Estimated by a model fitted to DFT

ML-estimated r²SCAN+rVV10 gives a rhodium(111)/barium oxide (001) stack (remark: this method failed a lab check: a work of adhesion's change between two substrates) a work of separation (WoS) of 1.13 J/m2. ML-estimated r²SCAN+rVV10 predicts that Hf₅Ge₃(101̄0) deposited on Nb₅Se₄(100) has a work of interfacial separation of 1.57 J/m2. ML-estimated r²SCAN+rVV10 predicts that P63/mmc Hf2S(10-10) on I41/amd Sn(101) has a work of interfacial separation of 1.86 J/m2. ML-estimated r²SCAN+rVV10 gives Ti₅Al₂C₃(0001) deposited on Ta₃AlC₂(0001) a work of interfacial separation of 5.28 J/m2. ML-estimated r²SCAN+rVV10 gives a magnesium(0001)/magnesium tungstate (1̄11) stack (remark: this method failed a lab check: a work of adhesion's change between two substrates) a work of separation (WoS) of 1.06 J/m2. ML-estimated r²SCAN+rVV10 gives ScAlN₂(110) [wurtzite (10-10)] deposited on silver oxide (110) a work of interfacial separation of 2.04 J/m2. ML-estimated r²SCAN+rVV10 gives CaMgC₂O₆(101̄1) deposited on orthorhombic bismuth vanadate (010) a work of interfacial separation of 0.63 J/m2. ML-estimated r²SCAN+rVV10 gives ruthenium dioxide (101) deposited on yttrium monosilicide (001) a work of interfacial separation of 3.26 J/m2. ML-estimated r²SCAN+rVV10 predicts that tantalum carbide (100) deposited on tantalum(110) has a work of interfacial separation of 4.2 J/m2. ML-estimated r²SCAN+rVV10 predicts that tantalum dioxide (101) deposited on SrTl(111) has a work of interfacial separation of 1.51 J/m2. ML-estimated r²SCAN+rVV10 predicts that P63/mmc Ta4AlC3(0001) on P-3m1 CaMg2Sb2(10-11) (remark: this method failed a lab check: work of separation) has a work of interfacial separation of 1.83 J/m2. ML-estimated r²SCAN+rVV10 predicts that Fm-3m DyH2(111) on Pm-3m TiIr3(110) has a work of interfacial separation of 3.33 J/m2. ML-estimated r²SCAN+rVV10 gives P-3m1 Sb2Te(0001) on Fm-3m TiC(100) a work of interfacial separation of 0.66 J/m2. ML-estimated r²SCAN+rVV10 gives Sc₅Si₃(101̄0) deposited on aluminum(100) a work of interfacial separation of 2.57 J/m2. ML-estimated r²SCAN+rVV10 predicts that rhombohedral indium monoselenide (0001) deposited on cesium tellurium bromide (111) has a work of interfacial separation of 0.22 J/m2. ML-estimated r²SCAN+rVV10 gives barium zinc oxysulfide (010) deposited on tetragonal barium titanate (210) a work of interfacial separation of 0.82 J/m2. ML-estimated r²SCAN+rVV10 predicts that zirconium triselenide (001) deposited on strontium titanate (100) has a work of interfacial separation of 0.46 J/m2. ML-estimated r²SCAN+rVV10 gives aluminum(110) deposited on titanium ditelluride (0001) a work of interfacial separation of 0.69 J/m2. ML-estimated r²SCAN+rVV10 predicts that LaAsTe(001) deposited on zinc selenide (110) has a work of interfacial separation of 0.51 J/m2. ML-estimated r²SCAN+rVV10 gives MgPd(110) deposited on lutetium(0001) a work of interfacial separation of 2.84 J/m2. ML-estimated r²SCAN+rVV10 gives Pbcn Rh2O3(001) on Pa-3 MgTe2(110) a work of interfacial separation of 2.13 J/m2. ML-estimated r²SCAN+rVV10 predicts that Cu₃Sn(100) deposited on TaRu(110) has a work of interfacial separation of 3.41 J/m2. ML-estimated r²SCAN+rVV10 gives Pm-3m SmRh(111) on Pm-3m VTc(110) a work of interfacial separation of 3.74 J/m2. ML-estimated r²SCAN+rVV10 predicts that rhodium monotelluride (101̄0) deposited on lithium(110) has a work of interfacial separation of 1.9 J/m2. ML-estimated r²SCAN+rVV10 predicts that ditantalum boride (001) deposited on tetragonal molybdenum dioxide (100) has a work of interfacial separation of 3.69 J/m2. ML-estimated r²SCAN+rVV10 predicts that tetragonal lead titanate (100) deposited on ruthenium disulfide (100) has a work of interfacial separation of 1.06 J/m2. ML-estimated r²SCAN+rVV10 predicts that germanium(111) deposited on Ca₄As₂O(101) has a work of interfacial separation of 1.26 J/m2. ML-estimated r²SCAN+rVV10 gives ScPd₃(100) deposited on V₃B₄(110) a work of interfacial separation of 3.57 J/m2. ML-estimated r²SCAN+rVV10 gives SRO(100) deposited on lithium bromide (100) (remark: this method failed a lab check: work of separation) a work of interfacial separation of 0.86 J/m2. ML-estimated r²SCAN+rVV10 predicts that Ge₄As₂Te₇(0001) deposited on magnesium silicide (111) has a work of interfacial separation of 0.47 J/m2. ML-estimated r²SCAN+rVV10 gives Ti₂AlN(0001) deposited on ZrCoBi(110) (remark: this method failed a lab check: work of separation) a work of interfacial separation of 3.56 J/m2. ML-estimated r²SCAN+rVV10 gives triiron silicide (100) deposited on calcium sulfide (100) (remark: this method failed a lab check: work of separation) a work of interfacial separation of 1.19 J/m2.